Output of a DFT surrogate for possibly hypothetical materials (not first-principles results)

ML-r2SCAN run on ScGaS₃ (Fddd), (100) surface finished: VBM depth below vacuum = 6.3 eV
ML-r²SCAN+rVV10 run on RuN₃F₂ (C2/m) (remark: without LO-TO splitting) finished: highest optical phonon frequency at Γ = 2588 cm-1
ML-r²SCAN with HSE06 band edges run on Y2Ge4O11 (C2/c), Ge vacancy, in the growth that favours it most (remark: further charges may be stable) finished: formation energy for EF in the middle of the band gap = 5.2 eV
ML-r2SCAN run on Nb₁₄VW (P4/mmm) finished: compression modulus = 175 GPa
ML-HSE06 run on Al₃Sn₂₁As₂₅P₆ (P4/mmm) finished: predicted band gap Eg = 0.0 eV
ML-r²SCAN with HSE06 band edges run on HfAl₃/AlN(0001) (remark: this method failed a lab check) finished: n-type Schottky barrier = 2.6 eV
ML-r²SCAN+rVV10 run on GdScO₃(110)/RuSe₂(100) interface (remark: this method failed a lab check) finished: work of separation = 1.1 J/m²
ML-r²SCAN+rVV10 run on ScAs(100)/Si₃Ge(110) [diamond structure (100)] interface (remark: this method failed a lab check) finished: work of separation = 1.3 J/m²
ML-HSE06 run on Ba₅SrTe₂Se₄ (C2/m) finished: electronic part of the relative permittivity (εel) = 4.9
ML-r2SCAN run on Ba2Fe3Au (R-3m), (02-21) surface finished: workfunction = 2.4 eV
ML-r2SCAN run on PtCoO₂/6H-SiC(0001) finished: energy per unit interface area = -3.9 J/m²
ML-r2SCAN run on amorphous S69Mg31 oxynitride with 17% N (remark: a learned potential made the glass) finished: ε(0) = 6.5
ML-r2SCAN run on Fe₀.₃₂Ni₀.₂₅Zr₀.₂₅B₀.₁₈ metallic glass (remark: a learned potential made the glass) finished: ρ = 7.3 g cm⁻³
ML-r2SCAN run on Mg₆Sn₇O₂₀ (P1̄) finished: r2SCAN electronic dielectric constant = 3.6
ML-r²SCAN+rVV10 run on C-terminated W₂C(110) covered by Nb(110) (remark: this method failed a lab check) finished: work of separation = 4.4 J/m²
ML-r²SCAN+U+rVV10 run on Hg₂MoF₈ (P1̄) finished: valence-band hole effective mass = 5 mₑ